Estimated by a model fitted to DFT

With ML-predicted hybrid DFT (HSE06), we obtain for a manganese interstitial defect complexed with an arsenic atom occupying a hafnium lattice site in Hf1 O4 Si1 (I4$_1$/amd) (remark: shallow levels aren't counted) a (2−/3−) level relative to the valence band maximum of 6.21 eV.